{"formula": "C₁₂H₁₂HgCl₂N₂", "sg": "P-1", "xc": "ML-hybrid DFT (HSE06)", "estimated minimum direct band gap with spin-orbit coupling [eV]": 3.73}
{"formula": "K₃Fr(SeO₄)₂", "sg": "P-3m1", "xc": "ML-hybrid DFT (HSE06)", "estimated minimum direct band gap with spin-orbit coupling [eV]": 5.90}